Estimated by a model fitted to DFT

With ML-HSE06, we obtain for the Si_Ca-Cr_i pair in fluorite CaF2 (remark: shallow levels aren't counted) a transition level above valence band (+5/+4) of 1.59 eV.
With ML-r2SCAN, we obtain for Fe_i in the +2 charge state in hafnon, HfSiO4 a migration enthalpy of 0.56 eV.
With estimated r2SCAN, we obtain for Ag migration by the vacancy mechanism in Ge (Fd-3m) (diamond-cubic, on Ge's site, paired with a vacancy of Ge, charge -1) a hopping barrier for long-range diffusion of 1.26 eV.
Calculations on the first-neighbour pair formed by Mn at an interstitial site and a single Pt atom replacing Si in silicon with ML-predicted HSE06 (remark: shallow levels aren't counted) yield a transition level above valence band (0/-1) of 0.95 eV.
With ML-predicted r2SCAN, we obtain for the interstitial Te atom in charge state +6 in Y2O3 (bixbyite) a migration energy of 2.64 eV.
Calculations on a nearest-neighbor pair of an extra, interstitial F atom and Mo replacing an Al atom in alpha-Al2O3 (R-3c) with estimated HSE06 (remark: shallow levels aren't counted) yield a 0/-1 charge-state transition energy above the VBM of 4.93 eV.
Calculations on F on O's site next to Mg on Ge's site in quartz-type GeO2 with ML-predicted HSE06 (remark: shallow levels aren't counted) yield a transition level below conduction band (+2/+1) of 5.19 eV.
With surrogate HSE06, we obtain for the N_Si substitutional defect and Bi on the Si sublattice side by side in 4H-SiC (remark: shallow levels aren't counted) a E_C − ε(-1/-2) of 0.31 eV.
Calculations on vacancy-mediated phosphorus diffusion in HfO2 (Pca21) (polar orthorhombic, on Hf's site, paired with a vacancy of Hf, charge -3) with surrogate r2SCAN yield a long-range migration barrier of 3.41 eV.
Calculations on Si on the N sublattice paired with Be substituting for B at nearest-neighbour distance in bulk hexagonal BN with estimated HSE06 yield a binding energy for E_F pinned at the conduction band's bottom of -1.2 eV.
With ML-r2SCAN, we obtain for the interstitial Ti atom [+4] in YOF (R-3m) (rhombohedral) a migration energy of 2.02 eV.
With ML-r2SCAN, we obtain for migration of interstitial bromine in YF3 (Pnma) (orthorhombic, charge +1) a migration barrier of 0.81 eV.